1. orthorhombic Br$_2$CdPo (space group I2$_1$2$_1$2$_1$): ML-r²SCAN+rVV10 atomisation energy per atom including spin-orbit effects 2.01 eV atom⁻¹